Mn(SCN)2 (space group C2/m); ML-r2SCAN+rVV10; electron effective mass 1.92 electron masses
(001)-oriented orthorhombic ZrFe surface (space group Pnma, orthorhombic); ML-DFT-PBEsol; work function 3.72 eV
K3Cd3IBr2Cl6 (space group P-1); ML-r2SCAN+rVV10; formation energy -1.63 eV per atom
junction between Ge0.90625Si0.09375 and Hg0.125Zn0.875S0.6875Se0.3125 grown on GaAs(001); ML-HSE06 + SOC (remark: this method failed a lab check); electron barrier from the first layer into the second -0.13 eV
junction between Ga0.8125In0.1875Sb and In0.0625Al0.9375As0.0625Sb0.9375 grown on Zn0.625Cd0.375Se(001); ML-HSE06 + SOC (remark: this method failed a lab check); hole barrier from the first layer into the second 0.52 eV
trigonal Li10Mg5In6Ga3 (space group P3, trigonal); ML-DFT-r2SCAN; predicted band gap 0.00 eV
a-Ge0.57Zr0.37P0.06O2.03; ML-r2SCAN with HSE06's shift (remark: a learned potential made the glass; this method failed a lab check); predicted Tauc gap 5.24 eV
ScSeO (space group C2/m), at 300 K; ML-DFT-r2SCAN; isotopically pure lattice thermal conductivity 7.1 W/(m K)